Values estimated by a neural network (not first-principles results).

Calculations on SrNi(SO4)2 [P-1] with ML-r2SCAN yield a vib. free energy (50 K) of 90.4 meV/atom.